Surrogate-model predictions

zinc-blende ZnS, vacancy-assisted diffusion of substitutional Zr on Zn sites, charge state 0 by surrogate HSE06 => migration barrier 1.63 eV
wurtzite BeO, vacancy-assisted diffusion of substitutional Lu on Be sites, charge state -1 by ML-estimated r2SCAN => migration barrier 2.49 eV
diamond-cubic Si, diffusion of interstitial Sr, charge state +2 by surrogate r2SCAN => migration barrier 1.49 eV